Calculated results with some random noise added

| Crystal | Space group | System | Functional | Remark | Result |
|---|---|---|---|---|---|
| gallium nitride (GaN) | - | pair made of a Ga vacancy and a Mn-on-Ga substitution | approximate HSE06 | - | charge-state transition level (-/0) under the CBM 2.01 eV |
| silicon (Si) | - | pair made of a Cl interstitial and Sn at a substitutional site | approximate HSE06 | Sn_Si–Cl_i(+1) is lower with its parts further apart | charge-state transition level (0/+) under the CBM 0.47 eV |
| wurtzite BeO | P63mc | B on Be's site next to F on O's site | approximate HSE06 | B_Be–F_O can rearrange into a lower defect | charge-state transition level (0/+) under the CBM 3.22 eV |
| 4H-silicon carbide | - | pair made of a Be-on-Si substitution and a Be-on-Si substitution | approximate HSE06 | Be_Si–Be_Si can rearrange into a lower defect | charge-state transition level (2-/-) under the CBM 2.67 eV |
| calcium fluoride (CaF2) | Fm-3m, No. 225 | La-on-Ca substitution | approximate HSE06 | - | charge-state transition level (0/+) under the CBM 0.15 eV |
| gallium arsenide (GaAs) | - | pair made of an In-on-Ga substitution and a Ga antisite on the As site | approximate HSE06 | - | charge-state transition level (0/+) under the CBM 1.08 eV |
| baddeleyite-type hafnium oxide | - | pair made of a Sc-on-Hf substitution and a Lu-on-Hf substitution | approximate HSE06 | - | charge-state transition level (2-/0) under the CBM 4.59 eV |